Within ML-r2SCAN+rVV10, amorphous Pb68Se23Sn9 oxide (remark: a learned potential made the glass) is found to have a mass density of 7.26 g/cc.
Within ML-r2SCAN meta-GGA, Sn/Ta site exchange in intermetallic TaSn2 [Fddd] (charge: 0) is found to have an E_f (close antisite pair) of 2.67 eV.
Within ML-r2SCAN+rVV10, amorphous Nb72Ga21Mo7 oxide (remark: a learned potential made the glass) is found to have a mass density of 4.31 g/cc.
intermetallic Mg8CoIr2 [Immm] was studied in ML-r2SCAN meta-GGA, where its plasma frequency equals 3.47 eV.
Within ML-HSEsol, Ba7Al4S13 (barium aluminum sulfide) [C2/c] is found to have an estimated Eg of 3.88 eV.
MgTeO4 [P2/c] was studied in ML-r2SCAN+U, where its bulk modulus B0 equals 142 GPa.
Within ML-r2SCAN+rVV10, AgGe3Te7 [P4mm] is found to have an enthalpy of formation of 0.00 eV per atom.
amorphous Si65B19P10La6 oxide was studied in ML-r2SCAN+rVV10 (remark: a learned potential made the glass), where its Young's modulus equals 52.8 GPa.
Within an ML model of a dielectric-dependent hybrid + SOC, a β-(Al0.75Ga0.25)2O3/β-(Al0.375Ga0.625)2O3 heterostructure, (001) orientation, at the in-plane lattice constant of β-Ga2O3 (remark: this method failed a lab check) is found to have an Ec(β-Al0.75Ga1.25O3) - Ec(β-Al1.5Ga0.5O3) of -0.64 eV.
Within ML-r2SCAN meta-GGA, BiMo on amorphous SiO2 (remark: a learned potential made the glass; this method failed a lab check) is found to have an effective metal work function of 4.04 eV.
a β-Al0.25In0.25Ga1.5O3/β-Al1.25In0.5Ga0.25O3 heterostructure, (−201) orientation, at the in-plane lattice constant of β-Al1.25In0.5Ga0.25O3 was studied in an ML model of a dielectric-dependent hybrid + SOC (remark: this method failed a lab check), where its Ev(β-Al0.25In0.25Ga1.5O3) - Ev(β-Al1.25In0.5Ga0.25O3) equals 0.05 eV.
Within ML-r2SCAN with HSE06 band edges, an iron atom occupying a beryllium lattice site in MgBe2S3 (magnesium beryllium sulfide) [Cc] (remark: further charges may be stable) is found to have a trap level Et − Ev (0/-1) of 3.60 eV.
Within ML-r2SCAN meta-GGA, TiV3C4 [Pm-3m] is found to have a shear modulus of 223 GPa.
non-crystalline AgHfSbSe (atomic ratio Ag:Hf:Sb:Se = 66:6:7:21) was studied in ML-r2SCAN+rVV10 (remark: a learned potential made the glass), where its mass density equals 8.70 g/cc.
The (101) surface of Ca3AlSb3 [Cmce] was studied in ML-r2SCAN+rVV10, where its ionization potential equals 3.87 eV.
Within ML-HSE06 hybrid DFT, an aluminum atom occupying a hafnium lattice site in Bi6HfO16P2 [C2] (remark: further charges may be stable) is found to have a trap level Et − Ev (0/-1) of 0.56 eV.
Within ML-r2SCAN+rVV10, non-crystalline Zr–La–Si–Ti–O (16.4 at.% Zr, 9.1 at.% La, 6.3 at.% Si, 3.1 at.% Ti and 65.2 at.% O) (remark: a learned potential made the glass) is found to have a Young's modulus of 103 GPa.
Sb2SiSe7 [P21] was studied in ML-r2SCAN+rVV10, where its enthalpy of formation equals -0.27 eV per atom.
Within ML-r2SCAN+U, NiFeSiO4 [Pnma] is found to have a bulk modulus B0 of 152 GPa.
Ni25Pt3Rh2W7 [C2/c] was studied in ML-r2SCAN meta-GGA, where its estimated Eg equals 0.00 eV.
non-crystalline Nb–B–O (22.8 at.% Nb, 8 at.% B and 69.1 at.% O) was studied in ML-r2SCAN+rVV10 (remark: a learned potential made the glass), where its formation energy equals -2.75 eV per atom.
Interstitial Be in ScPO4 [I41/amd] was studied in an ML model of the study of a defect (r2SCAN, against HSE06's band edges) (remark: further charges may be stable), where its defect formation enthalpy at mid-gap EF under the growth conditions most favourable to the defect equals 1.63 eV.
BaCoIO6 [P312] was studied in ML-r2SCAN meta-GGA, where its CBM effective mass equals 2.58 m0.
an orthorhombic CaAg (111) contact on tetragonal ThOS (001) was studied in ML-r2SCAN+rVV10 with HSE06 band edges (remark: this method failed a lab check), where its φBn equals -0.38 eV.